Estimated by a model fitted to DFT

θ-Al2O3 (space group C2/m), complex of substitutional In on the Al site and C on the Al sublattice at nearest-neighbour separation
functional: surrogate HSE06
remark: shallow levels aren't counted
ε(-1/-2) measured down from the conduction band edge: 0.54 eV

cubic Sc2O3 (space group Ia-3), Ag substituting for Sc paired with C on the O site
functional: ML-predicted HSE06
remark: shallow levels aren't counted
transition level below conduction band (+4/+2): 3.38 eV

monoclinic ZrO2, extra, interstitial Na atom beside S in place of one O atom
functional: ML-predicted HSE06
remark: shallow levels aren't counted
transition level below conduction band (+5/+3): 3.93 eV

Hf0.5Zr0.5O2 in hafnia's polar orthorhombic form, with Hf and Zr in alternate (001) planes, complex of a Ga_Hf substitution and an O interstitial
functional: surrogate HSE06
remark: shallow levels aren't counted
transition level below conduction band (-3/-5): 0.22 eV

monoclinic HfO2 (space group P21/c), tin at a hafnium site beside carbon substituting for hafnium
functional: surrogate HSE06
remark: shallow levels aren't counted
ε(+2/+1) measured down from the conduction band edge: 5.23 eV

low quartz (SiO2), substitutional N on the O sublattice beside substitutional Ca on the Si sublattice
functional: ML-predicted HSE06
remark: shallow levels aren't counted
E_C − ε(+2/+1): 6.33 eV

ZrSiO4 (space group I41/amd), Al_Si-As_Si pair
functional: surrogate HSE06
remark: shallow levels aren't counted
transition level below conduction band (0/-2): 1.61 eV

cubic BAs, Sc on B's site next to a vacancy of As
functional: estimated HSE06
remark: shallow levels aren't counted
energy of the +1/0 transition below the conduction band bottom: 1.28 eV

diamond-cubic Ge (space group Fd-3m), C_i defect next to As at a site normally held by Ge
functional: ML-HSE06
remark: shallow levels aren't counted
+1/0 level below the conduction band minimum: 0.37 eV

wurtzite ZnO, Y substituting for Zn with Mo substituting for Zn as its nearest neighbour
functional: estimated HSE06
remark: shallow levels aren't counted
+4/+3 thermodynamic level below the CBM: 2.16 eV

CuAu-type InGaAs2, Li on Ga's site next to a vacancy of In, an ordered alloy
functional: ML-estimated HSE06
remark: shallow levels aren't counted
charge transition level (0/-1) below the conduction band minimum: 0.35 eV

wurtzite AlN, Nb on Al's site next to interstitial Na
functional: estimated HSE06
remark: shallow levels aren't counted
charge transition level (+2/+1) below the conduction band minimum: 2.43 eV

4H-SiC, nearest-neighbor pair of Mg at a Si site and substitutional B on the Si sublattice
functional: estimated HSE06
remark: shallow levels aren't counted
depth of the -2/-3 level below the CBM: 1.15 eV